Estimates from a network trained on simulations for materials that may not exist (not simulated directly).

According to ML-r2SCAN meta-GGA, largely disordered NiSr/amorphous ZrO$_2$ (remark: a learned potential made the glass) has a unrelaxed work of separation of 3.32 J/m².
At the ML-HSE06 + SOC level, the In$_{0.1875}$Al$_{0.125}$Ga$_{0.6875}$As/ZnSe heterojunction, (001) orientation, at the in-plane lattice constant of GaAs (remark: this method failed a lab check) shows an electron barrier from the first layer into the second of 0.16 eV.
At the ML-r²SCAN+rVV10 level, amorphous Zn36Ga25Si25As14 oxide (remark: a learned potential made the glass) shows a Young's modulus of 78 GPa.
At the ML-r2SCAN meta-GGA level, Zr$_3$O$_5$(OH) (space group No. 8) shows a formation energy of -3.23 eV per atom.
At the ML-r²SCAN+rVV10 level, GeTe in bilayer form (remark: this method failed a lab check) shows a work of separation of 0.343 J/m².
At the ML-HSE06 hybrid DFT level, NiP2TeO8 (space group P21/m) shows a predicted band gap of 4.90 eV.
According to ML-r2SCAN meta-GGA, melt-quenched amorphous Ba$_{0.46}$Pb$_{0.43}$Bi$_{0.11}$O$_{1.055}$ (remark: a learned potential made the glass) has a static dielectric constant of 15.3.
At the ML-r²SCAN+rVV10 level, melt-quenched amorphous Mg$_{0.6}$Ge$_{0.25}$Ca$_{0.15}$O$_{1.25}$ (remark: a learned potential made the glass) shows a Young's modulus of 102 GPa.
At the ML-r2SCAN meta-GGA level, Au3Hf on amorphous HfSiO4 (remark: a learned potential made the glass) shows a unrelaxed work of separation of 1.13 J/m².
At the ML-r²SCAN with HSE06 band edges level, N on O's site in PbUO4 (space group Pbcm) (remark: further charges may be stable) shows a transition level above valence band (+1/0) of 0.63 eV.
At the ML-r2SCAN meta-GGA level, AlGaN$_2$(0001) contacted by Nb$_3$Ir shows an interface energy of 1.06 J/m².
At the ML-RPBE level, the MgMnB$_4$(001) surface (space group No. 99) shows an adsorption energy of N by RPBE of -0.66 eV.
According to ML-r²SCAN, quasi-harmonic to first order, LaMg2NbN4 (space group P222) has a mean linear thermal expansion at 300 K by r2SCAN of 6.6 10⁻⁶/K.
At the ML-r2SCAN meta-GGA level, the (103) surface of Th3BiAsO5 (space group P4/nmm) shows a work function of 3.19 eV.
According to ML-r2SCAN meta-GGA, crystalline Ti$_3$MoC$_4$/amorphous HfO$_2$ (remark: a learned potential made the glass) has a unrelaxed work of separation of 1.43 J/m².
At the ML-r²SCAN with HSE06's shift level, amorphous La64Al19Zr17 oxide (remark: a learned potential made the glass; this method failed a lab check) shows a predicted Tauc gap of 5.26 eV.
According to ML-r2SCAN meta-GGA, Ti$_4$RhCu (space group No. 123) has a plasma frequency of 3.40 eV.
According to ML-r²SCAN+rVV10, melt-quenched amorphous Si$_{0.25}$As$_{0.42}$Se$_{0.33}$ (remark: a learned potential made the glass) has a density of 3.83 g/cm³.
According to ML-r2SCAN meta-GGA, melt-quenched amorphous Ti$_{0.47}$Hf$_{0.34}$Ta$_{0.19}$O$_{2.095}$ (remark: a learned potential made the glass) has a static dielectric constant of 23.0.
At the ML model of a learned potential level, melt-quenched amorphous AlSiO$_x$N$_y$ (Al:Si = 61:39, O:N = 92:8) shows a density of 2.68 g/cm³.
At the ML-r2SCAN meta-GGA level, Ni2SiON2 (space group P21) shows a formation energy of -0.74 eV per atom.
At the ML-r²SCAN+rVV10 level, the (01-11) surface of Y2Mg5Be5Ga2S16 (space group P-3) shows an ionization potential of 6.02 eV.
At the ML-r²SCAN+rVV10 with HSE06 band edges level, Fm-3m Ag(111) on Fm-3m PbS(110) (remark: this method failed a lab check) shows an electron barrier of -0.19 eV.
According to ML-r²SCAN+rVV10, La$_2$OSe$_2$ (space group No. 36) has a formation energy of -2.89 eV per atom.